Surrogate-model predictions

Crystal; Symmetry; Case; Functional; Remark; Result
3C-GaP; -; Si at a site normally held by Ga with the Ba_Ga substitutional defect as its nearest neighbour; ML-estimated HSE06; -; complex binding energy, Ba_Ga(0) + Si_Ga(+1) → Ba_Ga–Si_Ga(+1) 0.41 eV
θ-Al2O3; -; one C atom in place of a host Al atom and Sn occupying one Al site on neighbouring sites; surrogate HSE06; shallow levels aren't counted; ε(+2/0) referenced to the valence band edge 3.98 eV
4H-SiC; -; complex of vanadium in an interstitial position and an arsenic substitutional on silicon; estimated HSE; -; binding energy (positive if they attract) (As_Si(+1) + vanadium_i(+2) → As_Si–vanadium_i(+3)) -0.91 eV
β-Ga2O3; -; Ge_Ga-W_Ga pair; estimated HSE06; -; binding energy for E_F pinned at the conduction band's bottom -0.05 eV
wurtzite GaN; -; yttrium in place of one gallium atom beside phosphorus on the gallium site; ML-predicted HSE06; -; charge-neutral pair binding energy 0.54 eV
wurtzite AlN; -; Ba_Al-Mn_i pair; ML-estimated HSE06; shallow levels aren't counted; transition level below conduction band (0/-1) 1.56 eV
zinc-blende CdTe; -; complex of substitutional Br on the Te sublattice and a N_i interstitial; ML-HSE06; -; binding energy at E_F = the valence band's top 0.01 eV
ZrSiO4; I41/amd; Sn on Zr's site next to interstitial Li; ML-estimated HSE06; -; binding energy (positive if they attract) (between neutral defects) 1.63 eV
zinc-blende InP; F-43m; nearest-neighbor pair of substitutional P on the In sublattice and As on the In site; ML-estimated HSE06; -; binding energy (positive if they attract) (As_In(0) + P_In(0) → As_In–P_In(0)) 0.57 eV
hexagonal La2O3; -; Mo on La's site next to Y on La's site; ML-predicted HSE06; shallow levels aren't counted; E(+1/0) − E_VBM 3.91 eV
anatase TiO2; -; interstitial Mn in charge state +4; estimated HSE06; -; migration enthalpy 1.26 eV
molybdenite (MoS2); P63/mmc; nearest-neighbor pair of a Se atom occupying a S site and Ni on the Mo site; ML-estimated HSE06; shallow levels aren't counted; -1/-2 ionization level above the VBM 1.08 eV
wurtzite ZnO; -; nearest-neighbor pair of a Li atom at an interstitial site and a V_Zn vacancy; surrogate HSE06; -; Fermi-level-dependent binding energy at mid-gap 2.51 eV
bixbyite In2O3; -; Al_In substitution next to substitutional Mo on the In sublattice; surrogate HSE06; shallow levels aren't counted; E(+3/+2) − E_VBM 1.69 eV
LiTaO3; -; Zr(i)(+2), rhombohedral; ML-predicted r2SCAN; -; kinetic barrier to long-range diffusion 2.19 eV
diamond-cubic Ge; -; V_Ge-Cr_i complex; ML-predicted HSE06; shallow levels aren't counted; transition level above valence band (-1/-2) 0.53 eV